{"formula": "CdGe4SeTe4", "sg": "P1", "xc": "ML-HSE", "clamped-ion dielectric permittivity ε(∞)": 18}
{"formula": "SrNb(BO3)2", "sg": "P-1", "xc": "ML-r²SCANh", "clamped-ion dielectric permittivity ε(∞)": 3.4}
{"formula": "AuGeInSe4", "sg": "I-4", "xc": "ML-HSE", "clamped-ion dielectric permittivity ε(∞)": 8.0}
{"formula": "O3PtTi", "sg": "R-3", "xc": "ML-HSE06, on the structure from r²SCANh", "high-frequency dielectric constant (HSE06)": 8}